Estimates from a network trained on simulations for materials that may not exist (not calculations).

| formula | space group | theory | remark | result |
|---|---|---|---|---|
| (110) La2Co2Zn surface | C2/c | ML-r²SCAN | - | DFT-r2SCAN adsorption energy of atomic oxygen -2.34 eV |
| amorphous In54Sn21Ga18Al7 oxide | - | ML-r²SCAN+rVV10 | a learned potential made the glass | modulus of elasticity in tension 116 GPa |